- Nb12Co9Cu3C10O23 [P-6m2], neutral O vacancy: ML-r²SCAN change of the net moment by a vacancy 0.01 μB
- CuY2Se4 [I-42m, tetragonal], neutral vacancy on the Se sublattice: ML-r²SCAN change of the net moment by a vacancy 0.01 μB
- GeSe [Cc, monoclinic], neutral vacancy on the Ge sublattice: ML-r²SCAN change of the net moment by a vacancy 0.00 μB
- PdPtGe2 [P-3m1], neutral Pd vacancy: ML-r²SCAN change of the net moment by a vacancy 0.00 μB
- Ba4ScAg3As3Pb4 [Pmm2], neutral Sc vacancy: ML-GGA-PBEsol change of the net moment by a vacancy 0.00 μB
- ZrCu4Ag [F-43m, cubic], neutral vacancy on the Cu sublattice: ML-r²SCAN change of the net moment by a vacancy 0.00 μB
- PbGa2S4 [Fddd, orthorhombic], neutral vacancy on the S sublattice: ML-r²SCAN change of the net moment by a vacancy 0.00 μB
- Th3AsN3 [R3m, rhombohedral], neutral vacancy on the N sublattice: ML-r²SCAN change of the net moment by a vacancy 0.75 μB
- K2PdO2 [Immm, orthorhombic], neutral vacancy on the O sublattice: ML-r²SCAN change of the net moment by a vacancy 0.00 μB
- Cd9Te7Se2 [F222, orthorhombic], neutral vacancy on the Se sublattice: ML-r2SCAN+rVV10 change of the net moment by a vacancy 0.00 μB
- SrIn3Ga4O12 [P4/mmm, tetragonal], neutral vacancy on the O sublattice: ML-r²SCAN change of the net moment by a vacancy -0.12 μB
- Sr4Cd2P2Se3 [P6_3/mmc, hexagonal], neutral vacancy on the Se sublattice: ML-r2SCAN+rVV10 change of the net moment by a vacancy 0.00 μB
- Sc2Ti6MoN9 [P1], neutral N vacancy: ML-r²SCAN change of the net moment by a vacancy 0.00 μB
- Ca3Ti3Bi2Sb [Imm2, orthorhombic], neutral vacancy on the Bi sublattice: ML-r²SCAN change of the net moment by a vacancy 0.82 μB
- LaMnFeNi4O10 [P-1], neutral O vacancy: ML-r2SCAN+U change of the net moment by a vacancy 1.56 μB
- Y2Se3 [Fddd, orthorhombic], neutral vacancy on the Se sublattice: ML-r2SCAN+rVV10 change of the net moment by a vacancy 0.01 μB
- OsTi2C3 [Immm, orthorhombic], neutral vacancy on the C sublattice: ML-r²SCAN change of the net moment by a vacancy 0.00 μB
- Mg6Sb2S9 [C2/c, monoclinic], neutral vacancy on the S sublattice: ML-r²SCAN change of the net moment by a vacancy 0.00 μB
- GdBi3O6 [Pnna, orthorhombic], neutral vacancy on the O sublattice: ML-r2SCAN+rVV10 change of the net moment by a vacancy 0.00 μB
- Al2C2O7 [C2/c, monoclinic], neutral vacancy on the O sublattice: ML-HSE06 change of the net moment by a vacancy 0.00 μB
- BAsSe3 [P2_1/c, monoclinic], neutral vacancy on the Se sublattice: ML-r2SCAN+rVV10 change of the net moment by a vacancy 0.00 μB
- TlPtGe [Pnma, orthorhombic], neutral vacancy on the Pt sublattice: ML-r²SCAN change of the net moment by a vacancy 0.00 μB
- Be6Al2S9 [I4/m, tetragonal], neutral vacancy on the S sublattice: ML-r2SCAN+rVV10 change of the net moment by a vacancy 0.00 μB
- Ca5Ga2Si3O14 [P1, triclinic], neutral vacancy on the O sublattice: ML-r²SCAN change of the net moment by a vacancy 0.00 μB
- Ba3WO6 [R-3, rhombohedral], neutral vacancy on the O sublattice: ML-r²SCAN change of the net moment by a vacancy 0.00 μB
- Ca3Co2B2N3 [I4/mmm, tetragonal], neutral vacancy on the N sublattice: ML-r²SCAN change of the net moment by a vacancy 0.22 μB
- MnPaTh3N8 [I4mm, tetragonal], neutral vacancy on the N sublattice: ML-r²SCAN change of the net moment by a vacancy 1.55 μB
- Ag4PtTe3 [Cmmm, orthorhombic], neutral vacancy on the Pt sublattice: ML-r²SCAN change of the net moment by a vacancy 0.00 μB
- Th2Zr2Mo3O14 [P-1, triclinic], neutral vacancy on the Mo sublattice: ML-r2SCAN+U change of the net moment by a vacancy -0.76 μB
- ordered VSi0.5Sn0.5O4 [P1, triclinic], neutral vacancy on the O sublattice: ML-r²SCAN change of the net moment by a vacancy 1.32 μB
- ordered Cd1.75Mg0.25BiBr [Pc, monoclinic], neutral vacancy on the Br sublattice: ML-r2SCAN+rVV10 change of the net moment by a vacancy 0.01 μB
- Hf2PdAu6 [C2/m, monoclinic], neutral vacancy on the Pd sublattice: ML-r²SCAN change of the net moment by a vacancy 0.00 μB